Estimates, from a fitted model

Under ambient conditions, aluminum vanadium silver oxide (AlV<sub>2</sub>AgO<sub>7</sub>) has an ML-estimated effective electron mass of 2.52 m_e.